Estimates, from a fitted model

ML-estimated volume per atom [Å³/atom]
La3C6N11 | 14.08
Sr3ZnSb4S2O10 | 17.75
Ag13NbO6 | 15.79
Pr2ZnO4 | 14.34
K3Ca5GaAs6Cd | 27.6
Sc6Co23 | 13.03
CsNa2PH4S2O8 | 13.15
Na2SrVTe2O9 | 14.87
Cs3Bi2F9 | 20.8
AgH6C14Cl7O3 | 14.71
K2NiP4O12 | 13.94
BaEuFeSiO6 | 13.10
GdZn4B3O10 | 11.14
DySi3AgO8 | 13.47
Ge4P3H6C2O12F | 12.23
SrICl | 32.1